We used a machine-learned model to estimate what the named method would give for every value below; these are not calculations or measurements. Some random noise has been added.

For the complex formed by the vacancy and a substitutional niobium atom (Vac<sub>Ge</sub>–Nb<sub>Ge</sub>) in diamond-cubic Ge (Fd-3m), the binding energy E<sub>b</sub> for neutral defects (positive if bound) at the ML-predicted DFT-HSE06 level of theory is 2.3 eV.
What does ML-predicted DFT-HSE06 give for the association energy for neutral pair from neutral constituents (positive if bound) of interstitial Co next to interstitial Ti in diamond cubic Si (Fd-3m)? 1.3 eV.
Within the ML-predicted DFT-HSE06 approximation, the binding energy of the complex (neutral defects, energy cost of separating the pair) for Nb_Ge–B_Ge in Ge takes the value about 1.3 eV.
Here the pairing energy (positive = bound) for neutral defects for O on Ge's site next to interstitial Pt in zinc-blende SiGe (F-43m, an ordered alloy) is given by ML-predicted DFT-HSE06 as about 2.43 eV.
Note that the ML-predicted DFT-HSE06 E_b (> 0 is attractive) for neutral defects for a nearest-neighbor Co_Ge–Mn_i pair in zinc-blende SiGe (F-43m, modeled as an ordered alloy) is about 2.0 eV.
The ML-predicted DFT-HSE06 data give the binding energy E$_{b}$ (isolated defects minus complex) for neutral pair from neutral constituents for the lithium–titanium complex ($\mathrm{Li_{Si}}$–$\mathrm{Ti_{Si}}$) in diamond cubic silicon as about 2.2 eV.
For the binding energy Eb for neutral defects (energy released on pairing) for the S(Ge)-O(i) complex in α-germanium, the ML-predicted DFT-HSE06 value is 0.60 eV.
Here the stepwise interstitial binding energy for the dopant-decorated vacancy PV in diamond cubic Si (Fd-3m) with a single Ta interstitial attached (remark: all defects neutral) is given by ML-predicted DFT-HSE06 as about 3.3 eV.
Entry for the vacancy–C complex (V_Si–Cᵢ) in zincblende Si₀.₅Ge₀.₅ (alloy in an ordered configuration): ML-predicted DFT-HSE06 pair binding energy (positive if bound) for neutral defects = 2.9 eV.
Our ML-predicted DFT-HSE06 estimate of the binding energy (positive if they attract) (between neutral defects) for the Hf-F pair (Hfᵢ–F_Ge) in Ge is 2.6 eV.
For the pair binding energy for neutral defects (> 0 is attractive) for the Cr–W complex (Cr_i–W_i) in diamond-cubic germanium (Fd-3m, #227), the ML-predicted DFT-HSE06 value is 1.5 eV.
The predicted pairing energy (neutral defects, isolated defects minus complex) for a substitutional Ca dopant next to the Cr interstitial in diamond-cubic Ge (Fd-3m), using ML-predicted DFT-HSE06, is 1.8 eV.
For reference, the ML-predicted DFT-HSE06 E_bind for neutral defects (> 0 is attractive) for a Pt-on-Si substitution neighboring interstitial F in zinc-blende Si₀.₅Ge₀.₅ (alloy in an ordered configuration) is 0.82 eV.
ML-predicted DFT-HSE06 | a single N interstitial attached to the vacancy-centred Be4V cluster in Ge (germanium) | trap binding energy (last interstitial only, all species neutral, positive if trapped) | 4.5 eV
